According to an ML model of the study of adsorption in HSE06+D4 (starting from r²SCAN's structures), the (001) surface of C₁₅H₂₃NO in C2 has a ΔE_ads(CO) at the HSE06-D4 level of -0.29 eV.